Properties predicted by machine learning

* YMg2Si2 (P4/mmm): ML-DFT (r2SCAN) (remark: without LO-TO splitting) highest-frequency Γ mode without LO–TO splitting 415 cm⁻¹
* TaSbF10 (P-1, No. 2): ML-r2SCAN+rVV10 (remark: without LO-TO splitting) highest-frequency Γ mode without LO–TO splitting 776 cm⁻¹
* HfTi3CN3 (P2/c): ML-DFT (r2SCAN) ω_p 5.7 eV
* SrCo4Zn8 (I4/mmm, No. 139), (001) facet: ML-DFT (PBEsol) work function 3.2 eV
* amorphous Si-Ti-Sr-O (cation ratio Si:Ti:Sr = 46:44:10): ML-hybrid DFT (HSE06) (remark: a learned potential made the glass) predicted energy gap including band tails 4.5 eV
* 1L arsenene/VN(100) interface: ML-r2SCAN+rVV10 unrelaxed work of separation W_sep 0.7 J/m2
* SrCaSn (Pnma, No. 62), gallium on the tin site (Ga(Sn)), in the growth that favours it most: ML-r2SCAN with HSE06 band edges (remark: further charges may be stable) formation energy (E_F = E_g/2) 0.4 eV
* 1L BiOCl/ZrSiSe interface: ML-r2SCAN+rVV10 unrelaxed work of separation W_sep 0.2 J/m2